Machine-learning estimates, not calculations

Within estimated r2SCAN+rVV10, Pm-3m TmTl(110) on P-3m1 Sm2O2S(01-11) (remark: this method failed a lab check: work of separation) is found to have a work of separation W_sep of 1.62 J/m^2.